According to ML-DFT (r2SCAN), Sc4Cr5MoO24 (Cmm2) has a shear modulus of 21.7 GPa.

According to ML-DFT (r2SCAN), amorphous Ni44Zr26Au23P7 (remark: a learned potential made the glass) has an E_form of -0.44 eV/atom.

At the ML-DFT (r2SCAN) level, a neutral missing Ni atom in MnNi2Ge3 (Pnma) (Ni-rich limit) shows an energy of formation of 1.31 eV.

At the ML model of the study of a defect (r2SCAN, against HSE06's band edges) level, a Ni-on-B substitution in AgBO2 (Cc) (remark: further charges may be stable) shows a defect formation enthalpy at mid-gap EF under the growth conditions most favourable to the defect of 1.00 eV.

According to ML-r2SCAN+rVV10, a-Si0.59As0.41 (remark: a learned potential made the glass) has a Young's modulus E of 69 GPa.

At the ML-DFT (r2SCAN) level, the (0001) surface of Sr2Rh3Si (R-3m) shows a work function of 2.27 eV.

At the ML-r2SCAN+rVV10 level, a-AlMgOxNy (Al:Mg = 80:20, O:N = 90:10) (remark: a learned potential made the glass) shows an E_form of -2.97 eV/atom.

According to ML-DFT (r2SCAN), a (011)-oriented surface of FeRhIr3B3 (Pmmm) has a γ_surf of 2.16 J/m2.

At the ML-r2SCAN+rVV10 level, Te24H28N2O6 (P-1) shows a CBM effective mass of 0.74 m_0.

According to ML-r2SCAN+rVV10 with HSE06 band edges, the Ir(110)/ML WS2 contact (remark: this method failed a lab check) has an electron Schottky barrier of 0.94 eV.

At the ML-r2SCAN+rVV10 level, a two-layer V2Te2O7F2 slab (remark: this method failed a lab check) shows an energy per unit area required to separate the layers of 0.795 J/m2.

According to ML-r2SCAN+rVV10, amorphous Sb39Se41S20 (remark: a learned potential made the glass) has a mass density (ρ) of 4.86 g/cc.

At the ML-DFT (r2SCAN) level, Sc2Au4PbGe (P4/mmm) shows an incompressibility of 104 GPa.

At the ML-r2SCAN+rVV10 level, B2P3S2 (P3) shows an estimated VBM–CBM gap of 1.40 eV.

According to ML-r2SCAN+rVV10, Fm-3m BaF2(111) on Pmc21 InGaN2(010) [wurtzite (10-10)] (remark: this method failed a lab check) has a work per unit area to separate the interface into two free surfaces of 0.89 J/m2.

At the ML-DFT (r2SCAN) level, ScTi2ZnC (P-1) shows a heat of formation of -0.54 eV/atom.

According to ML-DFT (r2SCAN), Fe2SiO4F2 (Pnma) has a r2SCAN-BTE orientationally averaged lattice thermal conductivity at 300 K in the isotopically pure limit of 9.0 W/m·K.

According to an ML model of the study of a defect (r2SCAN, against HSE06's band edges), a Te-on-N substitution in ZnSnN2 (Pna2_1) (remark: further charges may be stable) has a defect formation enthalpy at mid-gap EF under the growth conditions most favourable to the defect of 2.54 eV.

According to ML-DFT (r2SCAN), a-Si0.65Al0.23La0.12O1.825 (remark: a learned potential made the glass) has an E_form of -3.06 eV/atom.

According to ML-DFT (r2SCAN), Ca2LaTaO6 (P2_1) has an incompressibility of 136 GPa.

At the ML-DFT (r2SCAN) level, Fe24Zn8N7 (Pm-3m) shows a heat of formation of -0.07 eV/atom.

At the ML-r2SCAN+D3 level, amorphous Ga15Sb8Te77 (remark: a learned potential made the glass) shows an E_form of -0.05 eV/atom.

At the ML-DFT (r2SCAN) level, V6ReFe (I212121) shows a Drude plasma frequency of 4.13 eV.

According to an ML model of a dielectric-dependent hybrid with spin–orbit coupling, a KTaO3/SrZr0.25Sn0.75O3 heterostructure grown on Ba0.5Sr0.5TiO3(001) (remark: this method failed a lab check) has a valence band offset Ev(KTaO3) − Ev(SrZr0.25Sn0.75O3) of 0.43 eV.

At the ML-hybrid DFT (HSE06) level, CdBi(SeO3)2Cl (Amm2) shows a clamped-ion dielectric permittivity ε(∞) of 3.87.

According to ML-DFT (r2SCAN), ScAl3 on top of InAlAs2(110) has an interfacial energy σ of 0.66 J/m2.

According to ML-DFT (r2SCAN), a (110)-oriented surface of CaCu3Bi4O12 (Im-3) has a γ_surf of 0.60 J/m2.

At the ML-hybrid DFT (HSE06) level, CaAl2O4 (R-3) shows an estimated VBM–CBM gap of 5.80 eV.

According to ML-rev-vdW-DF2, LaYZnSe4 (Fd-3m) has a heat of formation of -1.56 eV/atom.

According to ML-r2SCAN+rVV10, a-Ta0.83Sn0.11Zr0.06O2.415 (remark: a learned potential made the glass) has a mass density (ρ) of 7.35 g/cc.

According to ML-r2SCAN with HSE06 band edges, a missing O atom in Sr3(LaO3)As (P6_3/mmc) (Δμ at the growth limit of lowest defect ΔHf) (remark: further charges may be stable) has a formation energy for EF in the middle of the band gap of 0.68 eV.

According to ML-DD-RSH-CAM, the H interstitial in InAlN2 (Pna2_1) (remark: further charges may be stable) has a (+/0) CTL above the VBM of 3.10 eV.